# Predictions of a model fitted to DFT for possibly hypothetical materials (not calculations)

Formula  Space group  Functional  Bulk modulus K [GPa]
triclinic C10H12BrNO4  P-1, no. 2  ML-r²SCAN+rVV10  14.5